Surrogate-model predictions for possibly hypothetical materials:

Calculations on the Ni (111)–monolayer HfSe2 interface with ML-r2SCAN+rVV10 yield an unrelaxed separation energy per unit area of 1.13 J/m².